Surrogate-model predictions

With estimated HSE06, we obtain for the nearest-neighbour configuration of As on the C sublattice and an interstitial C atom in 4H-SiC [P63mc] (remark: shallow levels aren't counted) a ε(+1/0) − E_V of 2.04 eV.
Calculations on copper on the hafnium site next to zirconium substituting for hafnium in monoclinic HfO2 with ML-predicted HSE06 yield a binding energy for all-neutral constituents of 0.09 eV.